Estimates for ideal, clean interfaces

Within estimated r²SCAN+rVV10, monoclinic ScAl3N4(010) [wurtzite (11-20)] deposited on perovskite GdScO3(110) is found to have a work of separation (WoS) of 2.6 J m-2.

Within estimated r²SCAN+rVV10, CsCl-type NdCd(100) deposited on fcc Pd(100) is found to have a work of separation (WoS) of 4.6 J m-2.